Neural-network predictions for materials that may not exist (not calculations)

ML-r2SCAN+rVV10 run on two-layer TaTe2Cl2 (remark: this method failed a lab check) finished: W_sep = 0.250 J m⁻²
ML-r2SCAN+rVV10 run on two-layer ScHBr2 (remark: this method failed a lab check) finished: W_sep = 0.198 J m⁻²
ML-r2SCAN+rVV10 run on two-layer Bi2TeS2 (remark: this method failed a lab check) finished: W_sep = 0.278 J m⁻²
ML-r2SCAN+rVV10 run on bilayer AlO(OH) (remark: this method failed a lab check) finished: W_sep = 0.931 J m⁻²
ML-r2SCAN+rVV10 run on two-layer SnI4O12 (remark: this method failed a lab check) finished: W_sep = 0.732 J m⁻²
ML-r2SCAN+rVV10 run on two-layer ThS2I2 (remark: this method failed a lab check) finished: W_sep = 0.205 J m⁻²
ML-r2SCAN+rVV10 run on two-layer Ti2PTe2 (remark: this method failed a lab check) finished: W_sep = 0.371 J m⁻²
ML-r2SCAN+rVV10 run on two-layer TlSiTe3 (remark: this method failed a lab check) finished: W_sep = 0.307 J m⁻²
ML-r2SCAN+rVV10 run on two-layer CsF(H2O)2 (remark: this method failed a lab check) finished: W_sep = 0.534 J m⁻²
ML-r2SCAN+rVV10 run on two-layer LiInBr4O12 (remark: this method failed a lab check) finished: W_sep = 0.510 J m⁻²
ML-r2SCAN+rVV10 run on two-layer AgIO3 (remark: this method failed a lab check) finished: W_sep = 0.739 J m⁻²
ML-r2SCAN+rVV10 run on two-layer RuMnTe3 (remark: this method failed a lab check) finished: W_sep = 0.467 J m⁻²
ML-r2SCAN+rVV10 run on two-layer MnS (remark: this method failed a lab check) finished: W_sep = 0.381 J m⁻²
ML-r2SCAN+rVV10 run on two-layer Ge2PtS6 (remark: this method failed a lab check) finished: W_sep = 0.283 J m⁻²
ML-r2SCAN+rVV10 run on two-layer Nb2O5 (remark: this method failed a lab check) finished: W_sep = 0.435 J m⁻²
ML-r2SCAN+rVV10 run on two-layer In2Si2O5(OH)4 (remark: this method failed a lab check) finished: W_sep = 0.426 J m⁻²